monoclinic Ba3PtS6Zr in Cc, monoclinic, Hf(Ba) center / an ML model of the study of a defect (r2SCAN, against HSE06's band edges, with one trapped carrier's self-interaction removed) (remark: further charges may be stable) / defect formation energy at mid-gap under the most favorable growth conditions 2.6 eV
Sc3SeGeS7 in P63, Se vacancy, in the growth that favours it most / ML-r2SCAN with HSE06 band edges (remark: further charges may be stable) / ΔHf (EF = E_VBM + Eg/2) 0.7 eV
KNb0.5Ta0.5O3/PbSnO3, strained to BaHf0.75Sn0.25O3 (001) / an ML model of a dielectric-dependent hybrid+SOC (remark: this method failed a lab check) / ΔEv (first layer relative to the second layer) -0.2 eV
tetragonal ZnGa2Se4(100) with a tetragonal Pt3Ge(101) overlayer / ML-r2SCAN+rVV10 with HSE06 band edges (remark: this method failed a lab check) / Schottky barrier Φn 1.5 eV
monoclinic CaKS4Ta in P2_1/m, monoclinic / ML-r2SCAN+rVV10 / predicted energy gap 2.7 eV
Bi2Se2S in R3m, O on Bi's site, in the growth that favours it most / ML-r2SCAN+rVV10 with HSE06 band edges (remark: further charges may be stable) / ΔHf (EF = E_VBM + Eg/2) 1.6 eV
monoclinic AlMoV3 in C2/m, monoclinic / ML-r2SCAN meta-GGA / G-modulus 76 GPa
rhombohedral C3Si2Zr5 in R-3m, rhombohedral / ML-r2SCAN meta-GGA / heat of formation -0.9 eV/atom
orthorhombic Hf2Ni2O12Sc3 in Fdd2, orthorhombic / ML-r2SCAN+U and HSE06 / low-frequency dielectric constant 21
monoclinic AtLi6PS5 in Cc, monoclinic, interstitial S (S(i)) diffusion, path: the easiest / ML-HSE06 on a learned potential's paths / Em 0.5 eV
amorphous (Al2O3)0.504(SiO2)0.261(Y2O3)0.122(Sc2O3)0.113 / ML-r2SCAN meta-GGA (remark: a learned potential made the glass) / formation energy per atom -3.3 eV/atom
Mo(110) on YVO4(100) (zircon structure) / ML-r2SCAN+rVV10 (remark: this method failed a lab check) / ideal work of separation (W_sep) 1.4 J/m2